ML-r²SCAN gives CrTi2Se4 (space group C2/m) a ħω_p of 1.4 eV.

ML-r²SCAN predicts that MgGa16NiSn2Au2 (space group Cmcm) has a predicted band gap of 0.0 eV.

ML-r2SCAN+rVV10 gives non-crystalline Ge0.32Te0.3Ti0.28Zr0.1O2 (remark: a learned potential made the glass) an elastic modulus of 67 GPa.

ML-r²SCAN gives YPdAg (space group Cmcm) a bulk modulus B of 95 GPa.

ML-HSE06 gives a neutral oxygen monovacancy (V_O) in FrKSb2Te2O12 (space group Imma) (oxygen chemical potential at its upper limit) a ΔEf of 2.3 eV.

ML-r2SCAN+rVV10 gives Dy3Ni6Ga2(111) (space group Im-3m) a work function Φ of 3.5 eV.

ML-r²SCAN predicts that the (22-1) surface of MgGa2SnO6 (space group P-1) has an E_surf of 1.1 J/m².

ML-DD-r2SCANH with spin-orbit coupling gives Sr3GeSb4(BF4)4F18 (space group P1) a predicted band gap of 9.0 eV.